However they are worded, all statements below give machine-learned estimates of the named method's results, not calculations or measurements. Some random noise has been added.

The surrogate HSE06 hybrid DFT pair binding energy for neutral defects (positive if bound) for the Au-vacancy pair (Au_Ti–Va_Ti) in rutile TiO2 is about 1.3 eV.
According to surrogate r2SCAN+rVV10, the work of separation after relaxation for an overlayer of Sn(100) on NbO(110) (niobium monoxide type) with B at an areal density of 8.0 nm^-2 at the buried interface (remark: this method has passed no lab check, and failed one on pairs that react) equals 1.6 J/m^2.
For reference, the surrogate r2SCAN meta-GGA best-site segregation energy (interface minus semiconductor interior) for an interface between CoSi₂ (fluorite type) and Ge(111) containing the S_i defect (remark: an idealized interface) is about -1.4 eV.
The surrogate r2SCAN+rVV10 result for the relaxed work of separation (cost per unit area of detaching the film, with the impurity on the more favourable face) of Os(0001) on ZnO(101̄0) (wurtzite type) with O at 3/4 monolayer coverage between them (remark: this method failed a lab check: a work of adhesion's change between two substrates) is 0.8 J/m^2.
The predicted relaxed work of separation for a film of In(101) on C-terminated W₂C(110) (ζ-Fe2N type) with 1.4e15 atoms/cm² of B at the interface (remark: not checked against measurements), using surrogate r2SCAN meta-GGA, is 0.9 J/m^2.
